crystal; symmetry; functional; predicted energy band gap [eV]
La3Se2O3; Pm; ML-r2SCAN; 1.35